Estimates, from a fitted model

For each compound: ML-estimated formation enthalpy [eV/atom]; ML-estimated volume modulus [GPa]
TlI3 = -0.34, 10.3
Ba4HfN4 [P-1, triclinic] = -1.09, 59
AlRhO3 = -2.16, 241
Rb2NaYCl6 = -2.45, 19.8
Co3As = -0.14, 154
FeSb = -0.08, 84
Fe1.865Mn0.119P0.0095O3 = -1.73, 200
AgNH2 = 0.08, 25.1
W0.06Os0.94 = -0.04, 410
Ti0.96Al0.04 = -0.06, 105
Mn2Si5 = -0.24, 151
CrTiO3 = -2.84, 179
Eu5Ge3 = -0.81, 39.1
Zr3Pt4 = -1.09, 186
NaAlGe2O6 [C2/c] = -2.42, 117
NbAl0.8Ni1.2 = -0.42, 187